Predictions of a model fitted to DFT for real and hypothetical materials (not first-principles results):

[ML-r²SCAN] HVO2 (space group C2) (remark: without LO-TO splitting): top zone-centre optical mode = 2619 1/cm
[ML-r²SCAN] KH2PO3Se (space group Cm), 300 K: lattice thermal conductivity without isotope scattering = 1.27 W/(m·K)